Machine-learning estimates, not calculations

compound & theory & work of separation per unit area [J m-2] \\
\hline
Pm$\bar{3}$m TlBr(110) with a P6$_{3}$/mmc LiO(0001) overlayer & ML-r2SCAN+rVV10 & 0.82 \\